Machine-learning estimates, not calculations

Q: What does ML-HSE06 give for a vacancy of Zr next to a vacancy of Zr in monoclinic ZrO2?
A: The complex binding energy for total charge -1 is 1.31 eV.

Q: What does surrogate HSE06 give for Ta on Zr's site next to interstitial Cu in zircon, ZrSiO4 (remark: shallow levels aren't counted)?
A: The transition level for +1/0 relative to the VBM is 5.04 eV.

Task: estimate the ML-r2SCAN result for Au in interstitial configuration with charge +1 in Cu2O (cuprite).
Answer: rate-limiting migration barrier 0.47 eV

Task: estimate the surrogate HSE06 result for aluminum on the gallium site next to a nitrogen interstitial in InGaZnO4 in P2/m (an ordered alloy) (remark: shallow levels aren't counted).
Answer: transition level above valence band (+1/0) 1.71 eV

Task: estimate the ML-HSE06 result for B substituting for Ga next to Si on the Ga sublattice in β-Ga2O3 in C2/m (remark: shallow levels aren't counted).
Answer: thermodynamic charge transition level (+2/+1) from the valence band 0.38 eV

Q: What does estimated HSE06 give for the 1NN complex of an interstitial Cu atom with the Te_Si substitutional defect in diamond cubic Si in Fd-3m?
A: The binding energy (positive if they attract) (Te_Si(+1) + Cu_i(+1) → Te_Si–Cu_i(+2)) is -0.11 eV.

Task: estimate the surrogate HSE06 result for a vacancy left by a missing Ga atom with the Be interstitial as its nearest neighbour in hexagonal GaN (remark: shallow levels aren't counted).
Answer: (+2/+1) level measured from the valence band maximum 0.02 eV

Task: estimate the ML-HSE06 result for the Be_Al-Ta_Al complex in wurtzite AlN.
Answer: Fermi-level-dependent binding energy at the conduction band's bottom -0.02 eV